Surrogate-model predictions

ML-estimated HSE06 run on alpha-quartz GeO2, defect pair of a Ca-for-Ge substitution and a Si-for-Ge substitution finished: binding energy E_b (Fermi level at the host's own trapped hole's level, positive = bound) = 0.55 eV